Output of a DFT surrogate for known or invented materials (not calculations):

- BaCa₃GeSe₆O₂₁ [R3]: ML-DFT-r2SCAN shear modulus μ 21.8 GPa
- CaPb₂SnTe₄ [P4/mmm]: ML-DFT-r2SCAN shear modulus μ 25.6 GPa
- Sc₄RhRu [P4/mmm]: ML-DFT-r2SCAN shear modulus μ 47.1 GPa
- Ca4Te3S [Pmmm]: ML-r²SCAN+rVV10 shear modulus μ 30.2 GPa
- Y₂AgSn [F4̄3m]: ML-DFT-r2SCAN shear modulus μ 24.8 GPa
- TiAsSe [R-3m]: ML-r²SCAN+rVV10 shear modulus μ 29.3 GPa
- BaLaCu₂O₅ [P4/mmm]: ML-DFT-r2SCAN shear modulus μ 67 GPa
- C₁₀H₉IO₂S [P1̄]: ML-r²SCAN+rVV10 shear modulus μ 5.1 GPa